Estimates, from a fitted model

# ML-estimated bandgap [electron volts]; ML-estimated Debye temperature θ_D [K]
Hg2MgSe3 1.09 163
Cu2.01Zn1.03Sn0.98Se3.92Te0.08 (space group I-4) 1.00 248
La2Ti2Bi6Se5O11 0.93 251
VAg3Te4 0.61 129
Ba0.9Sr0.1ZrO3 4.93 534
Ca2.44Ge0.56O4 4.97 512
Ca3Si0.4Ge0.6O 0.81 441
Ga0.55Al0.45As0.28Sb0.72 1.16 296
Sb2S2.7Te0.3 1.39 203
NbClO2 3.03 307
Li0.5Zn0.79Ge1.21Ga0.5N3 (space group Cmc21) 3.22 586
H22I2O2S2Si22 2.78 255
Ca0.85Sn0.15S 2.99 378
SmTaSe4 0.86 196
GaFeH6 (space group P-1) 3.21 397
SrGdNbFeO6 1.77 426
RbEr1.8Ho0.2Cu3S5 2.14 277
MnVSe2O8 2.20 358
Cr2Se2.85Te0.15 0.74 272
Y4Ge3Se6O6 2.34 264
Mg3SbAs (space group Pm-3m) 0.82 301
Fe0.09Te0.91O2 2.55 270
Mn2SbN3 1.37 436
Tl4Sn5As8S24 1.86 194
YbNbS4 1.89 272
BaAuSeF 2.31 183
Cu10Zn2Sb4S12.61O0.39 1.36 258
CsTaGeO5 4.22 347
Rb3TaS4 3.35 152
PbS0.3Se1.7 0.63 166
Cs3Zn3Sn3PO13 3.86 304
Nd3O12Ru5 0.18 438